| Formula | Space group | Case | Functional | Ionization potential (IP) [eV] |
|---|---|---|---|---|
| tetragonal Ba4Au2BiSb (102) surface | P4/mmm, tetragonal | from the bulk band edges | ML-HSE | 3.20 |